## Os5Pt (Cmmm), (151) surface
an ML model of the study of adsorption in HSE06 (starting from r2SCAN's structures) results
adsorption energy of CO by HSE06: -2.3 eV

## Cr4Mn3(102) slab (I4/mmm)
ML-RPBE results
adsorption energy of H by RPBE: -0.6 eV